Estimated by a model fitted to DFT

monoclinic ZrO2 (P21/c), Ga on Zr's site next to Zn on Zr's site by surrogate HSE06 hybrid DFT → binding energy (positive if they attract) (Ga_Zr(0) + Zn_Zr(0) → Ga_Zr–Zn_Zr(0)) 1.15 eV
3C-SiC, complex formed by sulfur on the carbon site and chlorine on the carbon site by ML-estimated HSE06 hybrid DFT (remark: shallow levels aren't counted) → transition level above valence band (+3/+2) 1.82 eV
wurtzite GaN (P6$_3$mc, hexagonal), complex formed by interstitial nickel and yttrium on the gallium site by ML-predicted HSE06 hybrid DFT (remark: shallow levels aren't counted) → transition level above valence band (+1/0) 1.87 eV
HfO2 (Pca21), Mn on Hf's site next to Si on Hf's site by estimated HSE06 hybrid DFT → binding energy (positive if they attract) (Mn_Hf(-3) + Si_Hf(0) → Mn_Hf–Si_Hf(-3)) 0.53 eV